Estimates for ideal, clean interfaces

## Fm-3m NdTe(100) on Fm-3m SrS(100)
surrogate r2SCAN+rVV10 results
remark: this method failed a lab check: work of separation
interfacial work of separation: 0.88 J/m^2

## Pm-3m TbZn (100)/Fddd scandium(III) sulfide (001) interface
surrogate r2SCAN+rVV10 results
remark: this method failed a lab check: work of separation
interfacial work of separation: 2.09 J/m^2

## Pm-3m HoTl(111) on Pm-3m ThRh3(111)
surrogate r2SCAN+rVV10 results
interfacial work of separation: 3.16 J/m^2

## R3m potassium nitrate (11-20)/Pbcn aluminum tantalate (001) interface
surrogate r2SCAN+rVV10 results
interfacial work of separation: 0.4 J/m^2

## Pm-3m BaNbO3 (100)/Pmmn copper monotelluride (001) interface
surrogate r2SCAN+rVV10 results
interfacial work of separation: 1.24 J/m^2

## P-6m2 tungsten carbide (11-20)/C2/m tantalum diantimonide (001) interface
surrogate r2SCAN+rVV10 results
interfacial work of separation: 4.79 J/m^2

## Pm-3n Nb3Pt (110)/P-6m2 niobium nitride (10-10) interface
surrogate r2SCAN+rVV10 results
interfacial work of separation: 4.23 J/m^2

## P4/mmm iron palladium (101)/P-3c1 Mg4Ta2O9 (0001) interface
surrogate r2SCAN+rVV10 results
remark: this method failed a lab check: work of separation
interfacial work of separation: 0.96 J/m^2

## I4/mcm Ir3Si(001) on P6/mmm TiB2(0001)
surrogate r2SCAN+rVV10 results
interfacial work of separation: 7.2 J/m^2

## Pnma barium hydride (001)/I4122 cadmium diarsenide (100) interface
surrogate r2SCAN+rVV10 results
interfacial work of separation: 0.9 J/m^2

## P63/mmc strontium (10-10)/Fm-3m cobalt (111) interface
surrogate r2SCAN+rVV10 results
interfacial work of separation: 2.22 J/m^2

## I4/mmm Gd2BiO2 (001)/Pm-3m VIr3 (100) interface
surrogate r2SCAN+rVV10 results
interfacial work of separation: 4.11 J/m^2

## I4/mmm WSi2(110) on Fd-3m HfMo2(100)
surrogate r2SCAN+rVV10 results
interfacial work of separation: 4.46 J/m^2

## Cmcm titanium disilicide (010)/P-3m1 SrMg2N2 (10-11) interface
surrogate r2SCAN+rVV10 results
remark: this method failed a lab check: work of separation
interfacial work of separation: 1.68 J/m^2

## P21/m niobium triselenide (001)/I41/a SrZnF4 (101) interface
surrogate r2SCAN+rVV10 results
remark: this method failed a lab check: work of separation
interfacial work of separation: 0.49 J/m^2

## Ama2 Sr2GeSe4(010) on Fm-3m BaF2(110)
surrogate r2SCAN+rVV10 results
interfacial work of separation: 0.57 J/m^2

## P-6m2 tantalum nitride (11-20)/R-3 manganese titanate (0001) interface
surrogate r2SCAN+rVV10 results
remark: this method failed a lab check: work of separation
interfacial work of separation: 2.32 J/m^2

## Pm-3m Sr3BiN (110)/Pa-3 SrN2O6 (110) interface
surrogate r2SCAN+rVV10 results
interfacial work of separation: 0.87 J/m^2

## P213 CoSi(100) on P42/mnm MgH2(110)
surrogate r2SCAN+rVV10 results
remark: this method failed a lab check: work of separation
interfacial work of separation: 1.52 J/m^2

## P63/mcm Hf5Al3N (10-10)/Pm-3n V3Ge (110) interface
surrogate r2SCAN+rVV10 results
interfacial work of separation: 4.26 J/m^2

## P63/mmc beryllium (0001)/I4/m Ti5Se4 (110) interface
surrogate r2SCAN+rVV10 results
interfacial work of separation: 1.22 J/m^2

## P4/mmm titanium aluminide (110)/P63/mmc AuSn (10-10) interface
surrogate r2SCAN+rVV10 results
interfacial work of separation: 2.25 J/m^2

## Im-3m radium (110)/P4/mbm Ta3B2 (110) interface
surrogate r2SCAN+rVV10 results
interfacial work of separation: 2.01 J/m^2

## Fd-3m YIr2 (110)/I4/mmm diplatinum silicide (101) interface
surrogate r2SCAN+rVV10 results
interfacial work of separation: 3.85 J/m^2